{"compound": "BaCu₁₄Li₂P₈Sm₂", "space_group": "#164", "method": "ML-r²SCAN", "remark": "4f levels left out", "estimated energy gap [eV]": 0.00}
{"compound": "P42/mnm ZnF2(100) on I41/a BaAu2O4(112)", "method": "ML-r²SCAN+rVV10 with HSE06 band edges", "hole barrier from ZnF₂ into BaAu₂O₄ [eV]": -2.48}
{"compound": "Mg3As2", "space_group": "P-3m1", "system": "(0001) surface", "method": "ML-r²SCAN", "surface energy σ [J/m2]": 0.60}
{"compound": "HfRuZn₄", "space_group": "#216", "method": "an ML model of an optimally tuned hybrid with spin-orbit coupling", "estimated energy gap [eV]": 0.44}
{"compound": "amorphous Al₀.₅₄Si₀.₂₁Hf₀.₁₉Zr₀.₀₆O₀.₆₉₂N₀.₆₉₂", "method": "ML-r²SCAN with HSE06's shift", "remark": "a learned potential made the glass; this method failed a lab check", "estimated Eg (Tauc) [eV]": 3.95}
{"compound": "zinc silicon diarsenide", "space_group": "#122", "system": "Si-site Bi (Bi_Si)", "method": "ML-r²SCAN with HSE06 band edges", "remark": "further charges may be stable", "(0/+) level relative to the valence band maximum [eV]": 0.82}
{"compound": "Al₄Ca", "space_group": "#62", "system": "Ca vacancy (V_Ca) diffusion, path: the easiest", "method": "ML-HSE06 on a learned potential's paths", "E_mig [eV]": 1.19}
{"compound": "Lu₄N₈Zr₃", "space_group": "#166", "method": "ML-r²SCAN", "incompressibility [GPa]": 185}